Estimated by a model fitted to DFT

Crystal	Symmetry	Case	Functional	Remark	Result
cubic AlAs	-	Be_Al-F_i complex	surrogate HSE06	-	defect-pair binding energy for Be_Al(-1) + F_i(+1) → Be_Al–F_i(0) 0.77 eV
HfZrO4	Pc	Cr_i defect and one Ti atom in place of a host Zr atom side by side, an ordered alloy	ML-estimated HSE06	shallow levels aren't counted	transition level below conduction band (-3/-4) 0.02 eV
zinc-blende BAs	-	Si_i in charge state -2	surrogate r2SCAN	-	rate-limiting migration barrier 1.53 eV
4H-SiC	P63mc	Na occupying one C site in the first coordination shell of Ti substituting for C	ML-estimated HSE06	shallow levels aren't counted	position of the +3/+2 level above the VBM 0.52 eV
wurtzite BeO	-	Cr interstitial, q = +1	ML-predicted r2SCAN	-	migration energy 1.33 eV
zinc-blende ZnS	-	first-neighbour pair formed by Lu at a site normally held by Zn and the V_S defect	ML-estimated HSE06	-	binding energy when E_F lies at the conduction band's bottom 1.91 eV
monoclinic HfO2	-	B occupying one Hf site adjacent to Ta on the Hf sublattice	ML-estimated HSE06	shallow levels aren't counted	thermodynamic +2/+1 level above the valence band 0.44 eV
ZB GaAs	-	vacancy on the Ga site beside As on the Ga site	ML-predicted HSE06	-	energy lowering upon pairing, As_Ga(+1) + v_Ga(-3) → As_Ga–v_Ga(-2) 0.97 eV
ZnTe	F-43m	Pd_i with charge +1, zinc-blende	surrogate r2SCAN	-	hopping barrier for long-range diffusion 0.2 eV
alpha-Al2O3	R-3c	nearest-neighbour pair of the Zn-on-Al substitution and In at a site normally held by Al	ML-predicted HSE06	-	charge-conserving binding energy for In_Al(-2) + Zn_Al(-1) → In_Al–Zn_Al(-3) -0.62 eV
silicon	-	Pd on the Si site paired with substitutional S on the Si sublattice	ML-estimated HSE06	shallow levels aren't counted	energy of the +1/0 transition above the valence band top 0.67 eV
ZnSe	F-43m	gallium hopping via vacancies, zinc-blende, on Se's site, paired with a vacancy of Se, charge +1	ML-r2SCAN	-	kinetic barrier to long-range diffusion 1.77 eV
wurtzite GaN	P63mc	nearest-neighbour configuration of one Ni atom in an interstitial position and Fe occupying one Ga site	ML-estimated HSE06	-	energy lowering upon pairing, Fe_Ga(0) + Ni_i(0) → Fe_Ga–Ni_i(0) 0.52 eV
rhombohedral LaAlO3	-	Li occupying one La site directly beside P occupying one Al site	estimated HSE06	shallow levels aren't counted	energy of the 0/-2 transition above the valence band top 4.66 eV
crystalline InGaZnO4, with Ga and Zn ordered in rows	-	Sr_Ga-V_Zn complex	surrogate HSE06	-	energy released by the reaction Sr_Ga(-1) + v_Zn(-1) → Sr_Ga–v_Zn(-2) 0.45 eV
wurtzite AlN	-	one As atom in place of a host N atom and the Al monovacancy on neighbouring sites	ML-HSE06	-	binding energy for As_N(0) + v_Al(-1) → As_N–v_Al(-1) 3.72 eV
orthorhombic Si2N2O	-	Cl_i interstitial paired with interstitial fluorine	ML-HSE06	shallow levels aren't counted	ε(-2/-4) − E_V 6.53 eV
alpha-quartz GeO2	P3121	P atom occupying a Ge site next to a Fe interstitial	surrogate HSE06	shallow levels aren't counted	thermodynamic +3/+2 level above the valence band 1.4 eV
BN	F-43m	Ca substituting B and migrating via a B vacancy carrying total charge -4, zinc-blende	ML-r2SCAN	-	activation energy for migration 3.5 eV
TaN	-	Mg on the N site paired with a N vacancy, WC-type	ML-r2SCAN	-	migration enthalpy 4.47 eV
anatase TiO2	-	P atom occupying an O site next to Zr at a Ti site	surrogate HSE06	-	binding energy when E_F lies at the host's own trapped hole's level 0.01 eV
diamond	-	Au_C-O_C pair	ML-estimated HSE06	shallow levels aren't counted	energy of the -1/-2 transition above the valence band top 4.1 eV
ZrSiO4	I41/amd	complex of substitutional I on the O sublattice and a Cr interstitial	surrogate HSE06	shallow levels aren't counted	thermodynamic +2/+1 level above the valence band 3.92 eV
C-type Y2O3	-	tungsten substituting for yttrium next to an extra, interstitial lithium atom	estimated HSE06	-	binding energy of the pair in charge state -1 1.25 eV